Estimates from a network trained on simulations for materials that may not exist (not simulated directly).

1. ZnSc3N (space group Pm-3m): ML-r2SCAN spectral reflectance R(λ) at 450 nm 48.4 %
2. SrIrAuGa2 (space group P4/nmm): ML-r2SCAN spectral reflectance R(λ) at 450 nm 56.6 %
3. La2Au4GeBi (space group P-3m1): ML-r2SCAN spectral reflectance R(λ) at 450 nm 48.3 %
4. monoclinic Ag2 Bi1 Cu8 (space group #12): ML-r2SCAN spectral reflectance R(λ) at 450 nm 58.7 %
5. CuSc5Se4 (space group I4/m): ML-r2SCAN spectral reflectance R(λ) at 450 nm 27.9 %
6. hexagonal Ir1 Rh1 Sn4 Y2 (space group #194): ML-r2SCAN spectral reflectance R(λ) at 450 nm 47.2 %
7. SrAuMn (space group P213): ML-r2SCAN spectral reflectance R(λ) at 450 nm 49.8 %
8. trigonal Au1 Bi2 (space group #164): ML-r2SCAN+rVV10 spectral reflectance R(λ) at 450 nm 83.4 %
9. orthorhombic Nb1 Sn1 Y1 (space group #57): ML-r2SCAN spectral reflectance R(λ) at 450 nm 47.9 %
10. tetragonal Mg4 Rh5 Ru1 (space group #123): ML-r2SCAN spectral reflectance R(λ) at 450 nm 58.3 %
11. orthorhombic Al2 Ru1 Yb1 (space group #62): ML-r2SCAN spectral reflectance R(λ) at 450 nm 47.2 %
12. hexagonal Al2 Au3 Rh6 Zn16 (space group #187): ML-r2SCAN spectral reflectance R(λ) at 450 nm 49.4 %
13. orthorhombic Ag1 Ca2 Ni1 (space group #38): ML-r2SCAN spectral reflectance R(λ) at 450 nm 57.1 %
14. V3WFe8Ga4 (space group Pm-3m): ML-r2SCAN spectral reflectance R(λ) at 450 nm 55.6 %
15. hexagonal Mg3 Pt2 Sn2 (space group #194): ML-r2SCAN spectral reflectance R(λ) at 450 nm 54.5 %
16. tetragonal Cr5 N1 W4 (space group #123): ML-r2SCAN spectral reflectance R(λ) at 450 nm 56.5 %
17. tetragonal In2 Ir1 La6 (space group #82): ML-r2SCAN spectral reflectance R(λ) at 450 nm 51.5 %
18. monoclinic Al1 Ba1 Ir1 Zn1 (space group #12): ML-r2SCAN spectral reflectance R(λ) at 450 nm 47.2 %
19. orthorhombic Co15 Pd2 Ru1 (space group #44): ML-r2SCAN spectral reflectance R(λ) at 450 nm 62.3 %
20. SnCo2Ir (space group P4/mmm): ML-r2SCAN spectral reflectance R(λ) at 450 nm 51.9 %
21. rhombohedral Co4 Fe3 V1 (space group #166): ML-r2SCAN spectral reflectance R(λ) at 450 nm 58.0 %
22. BaNiP2 (space group Cmcm): ML-r2SCAN spectral reflectance R(λ) at 450 nm 36.0 %
23. monoclinic Co2 Cr1 Fe6 In2 Sc1 (space group #9): ML-r2SCAN spectral reflectance R(λ) at 450 nm 53.3 %
24. monoclinic Au6 In1 Sr2 (space group #12): ML-r2SCAN spectral reflectance R(λ) at 450 nm 60.6 %
25. orthorhombic As1 Cu1 P1 Sr2 (space group #36): ML-r2SCAN+rVV10 spectral reflectance R(λ) at 450 nm 29.5 %
26. monoclinic Al6 Pt1 Zn5 (space group #6): ML-r2SCAN spectral reflectance R(λ) at 450 nm 75.0 %
27. hexagonal C5 Ga2 Mn2 Ni6 Sr6 (space group #191): ML-r2SCAN spectral reflectance R(λ) at 450 nm 41.3 %
28. orthorhombic Al1 Ge1 Sr2 (space group #38): ML-r2SCAN spectral reflectance R(λ) at 450 nm 42.8 %
29. orthorhombic C1 Hf2 Zn1 (space group #47): ML-r2SCAN spectral reflectance R(λ) at 450 nm 41.0 %
30. Ge2Ag8Zn (space group C2/m): ML-r2SCAN spectral reflectance R(λ) at 450 nm 64.7 %
31. hexagonal In1 La1 Sr1 (space group #194): ML-r2SCAN spectral reflectance R(λ) at 450 nm 51.6 %
32. rhombohedral Au2 Bi2 Ir3 (space group #166): ML-r2SCAN spectral reflectance R(λ) at 450 nm 55.9 %